Surrogate-model predictions

crystal	space group	system	functional	result
monoclinic HfO2	P21/c	complex of a single Ag atom replacing Hf and W occupying one Hf site at nearest-neighbour separation	ML-predicted HSE06	neutral complex dissociation energy 4.88 eV
3C-SiC	-	+1 state of diffusing Co interstitials	surrogate r2SCAN	rate-limiting migration barrier 2.74 eV